These calculated values have been blurred a little, so none is exact

{"compound": "monoclinic HfO2", "system": "C on O's site next to Zr on Hf's site", "method": "approximate HSE06", "(+1/-2) level measured from the valence band maximum [eV]": 3.21}